Machine-learning estimates, not calculations

m-HfO2, first-neighbour pair formed by Ni at a site normally held by Hf and Ti on the Hf sublattice by ML-predicted HSE06 (remark: shallow levels aren't counted) -> transition level above valence band (+1/0) 0.58 eV
baddeleyite (ZrO2), S on the O site paired with an O atom at an interstitial site by estimated HSE06 (remark: shallow levels aren't counted) -> (0/-2) level measured from the valence band maximum 3.01 eV
4H-SiC, Li interstitial and Se at a site normally held by Si side by side by ML-estimated HSE06 (remark: shallow levels aren't counted) -> transition level above valence band (+1/0) 2.87 eV
beta-Ga2O3, Fe on the Ga site next to a Nb_Ga substitution by ML-estimated HSE06 (remark: shallow levels aren't counted) -> thermodynamic charge transition level (0/-1) from the valence band 4.01 eV
silicon, N-on-Si substitution immediately neighbouring an extra Cr atom between lattice sites by ML-HSE06 (remark: shallow levels aren't counted) -> E(+1/0) − E_VBM 0.23 eV
wurtzite GaN (P63mc), Mo on Ga's site next to Mo on Ga's site by estimated HSE06 (remark: shallow levels aren't counted) -> (+2/+1) level measured from the valence band maximum 1.9 eV
germanium, single Cl atom replacing Ge next to the C_Ge substitutional defect by ML-estimated HSE06 (remark: shallow levels aren't counted) -> location of ε(+1/0) above the valence band edge 0.57 eV
wurtzite AlN, Si_N substitutional defect paired with Sn on the Al sublattice at nearest-neighbour distance by ML-estimated HSE06 (remark: shallow levels aren't counted) -> E(+2/+1) − E_VBM 1.5 eV
diamond (C), F on C's site next to interstitial Mn by estimated HSE06 (remark: shallow levels aren't counted) -> ε(-1/-2) referenced to the valence band edge 4.97 eV
alpha-Al2O3, one Te atom in place of a host O atom in the first coordination shell of substitutional C on the Al site by ML-HSE06 (remark: shallow levels aren't counted) -> E(+5/+3) − E_VBM 0.46 eV
wurtzite BeO (P63mc), Cl interstitial beside Mg substituting for Be by ML-predicted HSE06 (remark: shallow levels aren't counted) -> thermodynamic charge transition level (-1/-3) from the valence band 8.97 eV
β-Si3N4, B on Si's site next to C on Si's site by ML-estimated HSE06 (remark: shallow levels aren't counted) -> +1/0 thermodynamic level (from VBM) 0.42 eV
ZrSiO4 (I41/amd), complex of a Ge atom occupying a Si site and an In_Zr substitution by estimated HSE06 (remark: shallow levels aren't counted) -> -1/-3 level, VBM-referenced 6.13 eV